Surrogate-model predictions

| compound | functional | remark | work of interfacial separation [J m-2] |
|---|---|---|---|
| P63/mmc RhTe(10-11) on Pnma Ca2SiO4(100) | estimated r²SCAN+rVV10 | this method failed a lab check: work of separation | 0.57 |
| Mo₅Ge₃ (101) (I4/mcm)/PrHg (111) (Pm-3m) stack | estimated r²SCAN+rVV10 | - | 2.69 |
| Ta₂Se (001) (P4/nmm)/HoS (100) (Fm-3m) stack | estimated r²SCAN+rVV10 | - | 0.82 |
| YPt₂ (111) (Fd-3m)/Ti₄O₅ (001) (I4/m) stack | estimated r²SCAN+rVV10 | - | 2.64 |
| In (001) (I4/mmm)/BaSiO₃ (001) (P2₁2₁2₁) stack | estimated r²SCAN+rVV10 | this method failed a lab check: work of separation | 0.5 |
| Zr₃AlN (001) (Cmcm)/CaMg₂As₂ (10-11) (P-3m1) stack | estimated r²SCAN+rVV10 | this method failed a lab check: work of separation | 1.39 |
| R-3m KPrTe2(10-14) on P2/c MgWO4(010) | estimated r²SCAN+rVV10 | - | 0.62 |
| NiAs (10-11) (P6₃/mmc)/MgB₂ (10-11) (P6/mmm) stack | estimated r²SCAN+rVV10 | - | 2.42 |